Estimated by a model fitted to DFT

[estimated r2SCAN+rVV10] orthorhombic BaAu2P4 (001)/hexagonal BaAgP (10-10) junction: work of separation = 1.04 J/m²
[estimated r2SCAN+rVV10] Al (111)/MgB2 (10−11) interface (remark: this method has passed no lab check, and failed one on pairs that react): work of separation = 2.09 J/m²
[estimated r2SCAN+rVV10] cubic ScPd3 (100)/cubic Al (110) junction: work of separation = 3.53 J/m²
[estimated r2SCAN+rVV10] cubic ScPt3 (100)/cubic TiRu (110) junction: work of separation = 4.74 J/m²